Machine-learning estimates for real and hypothetical materials (not calculations).

Q: What does ML-r2SCAN give for cubic SrLaAgPt (F-43m, cubic)?
A: The real part of the dielectric constant at a wavelength of 633 nm is 3.3.